Estimates, from a fitted model

For each compound: ML-estimated atomic volume [Å³/atom]; ML-estimated highest optical phonon frequency [cm⁻¹]
DyHO6Si2: 11.55 1891
C4F2O2Rb: 14.27 1991
Cl2Na4O9: 13.40 1086
F7MnTiTl: 14.87 663
CeCl8Cs5O6: 28.4 809
triclinic ZnH7C6I2NO (space group No. 2): 14.66 3574
LaSe5: 27.5 249
AsDyFeO: 15.81 486
Ni0.36Cu0.64Co2S4: 15.05 407
Al13Li: 17.31 348
MnTlRu: 17.17 226
CoH2Ti: 7.66 1187
CsHfO7P2: 15.91 1201
EuH6Ga3C6N6O3: 13.10 2952
DyRhS3: 18.12 365
Na3Mo2BrO7: 16.20 917